Output of a DFT surrogate for materials that may not exist (not simulated directly).

With ML-r2SCAN, we obtain for amorphous indium phosphorus zinc oxide (P/(In+P+Zn) = 0.38, Zn/(In+P+Zn) = 0.23) (remark: a learned potential made the glass) a static dielectric constant of 10.2.

Calculations on amorphous Si95Ta5 oxide with ML-r2SCAN (remark: a learned potential made the glass) yield a static dielectric constant of 4.06.

With ML-r2SCAN, we obtain for amorphous S-Ge-Si (34 at.% Ge and 17 at.% Si, balance S) (remark: a learned potential made the glass) a static dielectric constant of 11.9.

With ML-r2SCAN, we obtain for amorphous Ge9As5Se36S50 (remark: a learned potential made the glass) a static dielectric constant of 6.36.

Calculations on amorphous Ge-Te-S (25 at.% Te and 21 at.% S, balance Ge) with ML-r2SCAN (remark: a learned potential made the glass) yield a static dielectric constant of 25.9.

Calculations on amorphous B51Si35As14 oxide with ML-r2SCAN (remark: a learned potential made the glass) yield a static dielectric constant of 3.98.

Calculations on amorphous titanium boron oxide (B/(Ti+B) = 0.28) with ML-r2SCAN (remark: a learned potential made the glass) yield a static dielectric constant of 20.2.

Calculations on amorphous tantalum niobium germanium bismuth oxide (Nb/(Ta+Nb+Ge+Bi) = 0.21, Ge/(Ta+Nb+Ge+Bi) = 0.1, Bi/(Ta+Nb+Ge+Bi) = 0.08) with ML-r2SCAN (remark: a learned potential made the glass) yield a static dielectric constant of 18.8.